Approximate values: calculated results with some random noise added.

Within approximate DFT-r2SCAN, the unrelaxed work of adhesion for a crystalline AlTi/a-HfO2 gate stack (remark: a learned potential made the glass) comes to 3.01 J/m².
Our approximate DFT-HSE06 estimate of the metastable (5+/4+) defect level below the bottom of the conduction band for a pair made of C substituting for O and Si substituting for Hf in baddeleyite-type HfO2 is 4.0 eV.
What does approximate DFT-HSE06 give for the metastable donor ionization energy (+/0) of P on Si's site next to interstitial H in HfSiO4 (I41/amd)? 3.94 eV.
The table lists the approximate DFT-HSE06 3D migration barrier for interstitial In (In_i) diffusion in ZnTe (triply positive) (remark: In r2SCAN a form with the displaced host atom further from the guest, or the host further rearranged, lies up to 0.9 eV below the lowest compact form) as 0.4 eV.
Approximate DFT-HSE06 | a pair made of N substituting for O and N substituting for O in MgO | metastable (+/0) defect level above the top of the valence band | 2.24 eV
Approximate HSE06 + SOC | the junction between MgSe0.1875S0.8125 and Hg0.125Zn0.875S0.125Se0.875 on a (001) GaAs substrate | conduction band step from MgS0.8125Se0.1875 to Hg0.125Zn0.875S0.125Se0.875 | -0.52 eV
If approximate DFT-r2SCAN is used for F on O's site next to a vacancy of Sn in rutile SnO2 (P42/mnm) (remark: the host may rearrange around F_O–v_Sn(0); F_O–v_Sn can rearrange into a lower defect), the resulting (0/2-) defect level above the top of the valence band is 0.9 eV.
In the case of F on O's site next to F on O's site in cubic Sc2O3 (Ia-3), the (0/-) defect level below the bottom of the conduction band from approximate DFT-HSE06 is 0.29 eV.
Q: What is the approximate DFT-r2SCAN unrelaxed work of adhesion for a crystalline CdTi/a-Al2O3 gate stack (remark: a learned potential made the glass)? A: 2.0 J/m².
Method: approximate DFT-r2SCAN; property: unrelaxed work of adhesion; structure: a crystalline TaC/a-HfO2 gate stack, with 2 O/nm² at the interface (remark: a learned potential made the glass); value: 3.9 J/m².
When a pair made of Al substituting for Si and Al substituting for Si in Si2N2O (Cmc2_1, No. 36) is treated with approximate DFT-HSE06, the Eb (neutral defects, energy cost of separating the pair) is about 0.3 eV.
